Estimated by a model fitted to DFT

compound & case & method & remark & result \\
\hline
4H-SiC & B on Si's site next to interstitial Cl & estimated HSE06 & shallow levels aren't counted & +1/0 level relative to the VBM 0.03 eV \\
wurtzite ZnO & Li at an interstitial site and the Sn-on-Zn substitution on neighbouring sites & estimated HSE06 & shallow levels aren't counted & transition level above valence band (+3/+1) 1.92 eV \\